Estimates, from a fitted model

For each compound: ML-estimated bulk modulus K [gigapascals]; ML-estimated average atomic volume [Å³]; ML-estimated Young's modulus E [GPa]; ML-estimated highest phonon frequency [cm-1]; ML-estimated thermal conductivity k [W/(m K)]
Bi1 Ce4 Co4 = 60 21.6 63 240 1.52
Al5 Rh1 Zr1 = 120 16.53 203 390 32.9
Y0.9Gd0.1 = 41 32.7 60 150 7.7
Ca0.93Eu0.07B6 (Pm-3m) = 160 10.33 211 1300 23.2
Ni0.06Ir0.94 = 340 14.05 481 210 81
In3 Te1 = 37 28.1 38.8 110 20.8
Ge2 O7 Pr1 Rb3 = 57 18.05 68 810 1.25
V5O6 = 180 9.67 217 560 7.9